| Compound | Method | Remark | Result |
|---|---|---|---|
| amorphous Ga48Te52 | ML-DFT-HSE06 | a learned potential made the glass | predicted bandgap energy with band tails omitted 1.8 eV |
| a-SiScOxNy (Si:Sc = 92:8, O:N = 88:12) | ML-DFT-HSE06 | a learned potential made the glass | predicted band gap (tail states included) 4.9 eV |
| a-Si0.59Sr0.24Ta0.09Mg0.08O1.725 | ML-DFT-r2SCAN | a learned potential made the glass | predicted band gap (tail states included) 4.2 eV |
| a-Si0.13As0.31S0.56 | ML-DFT-HSE06 | a learned potential made the glass | predicted bandgap energy with band tails omitted 2.9 eV |
| a-SrSiScOxNy (Sr:Si:Sc = 39:39:22, O:N = 68:32) | ML-DFT-HSE06 | a learned potential made the glass | predicted band gap (tail states included) 3.8 eV |
| a-Si0.58Ta0.35Al0.07O2.14 | ML-DFT-r2SCAN | a learned potential made the glass | predicted band gap (tail states included) 3.9 eV |
| a-Ge0.21As0.09Se0.7 | ML-r2SCAN+D3 | a learned potential made the glass | predicted bandgap energy with band tails omitted 1.8 eV |
| a-Mg0.5Si0.47Al0.03O1.485 | ML-DFT-HSE06 | a learned potential made the glass | predicted band gap (tail states included) 5.4 eV |
| a-Ta0.53Y0.47O2.03 | ML-DFT-HSE06 | a learned potential made the glass | predicted band gap (tail states included) 4.9 eV |
| amorphous Si15Te64Se21 | ML-DFT-HSE06 | a learned potential made the glass | predicted bandgap energy with band tails omitted 1.5 eV |
| amorphous As28Sb8S64 | ML-r2SCAN+D3 | a learned potential made the glass | predicted bandgap energy with band tails omitted 2.0 eV |
| a-Ge0.14Sb0.31S0.55 | ML-DFT-HSE06 | a learned potential made the glass | predicted bandgap energy with band tails omitted 2.2 eV |